Estimates for ideal, clean interfaces

We ran ML-r2SCAN+rVV10 on the Ta5N6(0001) [P6_3/mcm]/InBr(010) [Cmcm] interface (remark: this method failed a lab check: work of separation) and found that its work per unit area to separate the interface into two free surfaces is 1.5 J/m2.
When the Cu3Ge(100) [Pmmn]/PrHg(110) [Pm-3m] interface is calculated with ML-r2SCAN+rVV10, the work per unit area to separate the interface into two free surfaces is 2.2 J/m2.
When AgMg(110)/HfO2(111) (baddeleyite structure) is calculated with ML-r2SCAN+rVV10 (remark: this method failed a lab check: a work of adhesion's change between two substrates), the reversible work per unit area to separate the interface into two free surfaces is 0.9 J/m2.
We ran ML-r2SCAN+rVV10 on P-6m2 WC(10-10) on C2/c MgGeO3(110) (remark: this method failed a lab check: work of separation) and found that its work per unit area to separate the interface into two free surfaces is 0.8 J/m2.
We ran ML-r2SCAN+rVV10 on the TiIr3(111) [Pm-3m]/MgPdF6(0001) [R-3] interface (remark: this method failed a lab check: work of separation) and found that its work per unit area to separate the interface into two free surfaces is 3.5 J/m2.
When C2/m CuAl(001) on Fm-3m CsF(100) is calculated with ML-r2SCAN+rVV10 (remark: this method failed a lab check: work of separation), the work per unit area to separate the interface into two free surfaces is 0.6 J/m2.
We ran ML-r2SCAN+rVV10 on the HgIn(10-14) [R-3m]/TaB2(10-12) [P6/mmm] interface and found that its work per unit area to separate the interface into two free surfaces is 2.3 J/m2.
When the V3Ge(111) [Pm-3n]/LiZn(111) [Fd-3m] interface is calculated with ML-r2SCAN+rVV10, the work per unit area to separate the interface into two free surfaces is 2.3 J/m2.
When the LaZn5(0001) [P6/mmm]/In2Si2O7(110) [C2/m] interface is calculated with ML-r2SCAN+rVV10 (remark: this method failed a lab check: work of separation), the work per unit area to separate the interface into two free surfaces is 1.8 J/m2.
When K(110)/HfSiO4(101) (zircon type) is calculated with ML-r2SCAN+rVV10 (remark: this method failed a lab check: a work of adhesion's change between two substrates), the reversible work per unit area to separate the interface into two free surfaces is 0.9 J/m2.
We ran ML-r2SCAN+rVV10 on Mg(0001)/TiSi(110) (FeB type) (remark: this method has passed no lab check, and failed one on pairs that react) and found that its reversible work per unit area to separate the interface into two free surfaces is 1.5 J/m2.
When the Cu2O(111) [Pn-3m]/CaO2H2(0001) [P-3m1] interface is calculated with ML-r2SCAN+rVV10, the work per unit area to separate the interface into two free surfaces is 0.4 J/m2.